## ScPd3B in P-6m2, (10-13) surface
ML-r2SCAN+rVV10 results
work function: 4.33 eV